Estimated by a model fitted to DFT

PbFCl-type NdSF(001) covered by monoclinic Pt$_3$Si(11-1) by ML-predicted r2SCAN+rVV10 (remark: this method failed a lab check: work of separation) → work of separation 1.3 J/m²
orthorhombic perovskite NdRhO$_3$(100) covered by tetragonal AgGaS$_2$(110) by ML-predicted r2SCAN+rVV10 → work of separation 1.4 J/m²